Approximate values from a learned model for known or invented materials (not first-principles results).

formula, space group, method, valence-band linear Rashba/Dresselhaus spin-splitting coefficient [eV Å]
Zr3Ca2O8, C2/m, ML-r2SCAN with spin–orbit coupling, 0.0000
ReGd6Ca2KO15, I4/mmm, ML-r2SCAN with spin–orbit coupling, 0.0000
C22H28I2Mo4O2PtS2, P-1, ML-r2SCAN with spin–orbit coupling, 0.0000
Cd4SbPI2, P2/m, ML-r2SCAN with spin–orbit coupling, 0.0000
C13H6VO5, P-1, ML-r2SCAN with spin–orbit coupling, 0.0000
NbNaCl6, R-3, ML-r2SCAN with spin–orbit coupling, 0.0000
Mg2S3BrNO8, P2/m, ML-r2SCAN with spin–orbit coupling, 0.0000
TiGe2Br6F, I4_1/amd, ML-r2SCAN with spin–orbit coupling, 0.0000
V2KLiO4F4, P-1, ML-r2SCAN with spin–orbit coupling, 0.0000
CsPaInGaCl10, R-3m, ML-r2SCAN with spin–orbit coupling, 0.0000
NaIF4, C2/c, ML-r2SCAN with spin–orbit coupling, 0.0000
Ag4Cd8Br19Cl, Cmce, ML-r2SCAN with spin–orbit coupling, 0.0000
Ge2MoS7, Pc, ML-r2SCAN with spin–orbit coupling, 0.0672
KPdAsSe4, I4/mcm, ML-r2SCAN with spin–orbit coupling, 0.0000
BiCaS2I, Aea2, ML-r2SCAN with spin–orbit coupling, 0.3680
TlCaBS3IF7, C2/c, ML-r2SCAN with spin–orbit coupling, 0.0000
RbLiAgCl3, P21/m, ML-r2SCAN with spin–orbit coupling, 0.0000
K2Cs2SeO5, P4_2/mnm, ML-r2SCAN with spin–orbit coupling, 0.0000
TaAlO4, P2/c, ML-r2SCAN with spin–orbit coupling, 0.0000
C8H7ClO2W, P-1, ML-r2SCAN with spin–orbit coupling, 0.0000
B4H8P2O5, Pnma, ML-r2SCAN with spin–orbit coupling, 0.0000
Zn2ScKH8, P-3, ML-r2SCAN with spin–orbit coupling, 0.0000
Cr2Re3Si15MoRh3, Pc, ML-r2SCAN with spin–orbit coupling, 0.1124
ScCuCs2Br6, Fm-3m, ML-r2SCAN with spin–orbit coupling, 0.0000
PdNa2Cl4, Cmce, ML-r2SCAN with spin–orbit coupling, 0.0000
ZrK3Dy3Se8, R-3m, ML-r2SCAN with spin–orbit coupling, 0.0000
InMgCsCl6, P312, ML-r2SCAN with spin–orbit coupling, 0.0999
Cs14Rb14B2Mo8O41, P3, ML-r2SCAN with spin–orbit coupling, 0.0498
C12H8ClCuN2, P-1, ML-r2SCAN with spin–orbit coupling, 0.0000
C16H8N2, P-1, ML-r2SCAN with spin–orbit coupling, 0.0000
CaSn(CO3)2, P63/mmc, ML-r2SCAN with spin–orbit coupling, 0.0000
Rb2ZnSn, Cmcm, ML-r2SCAN with spin–orbit coupling, 0.0000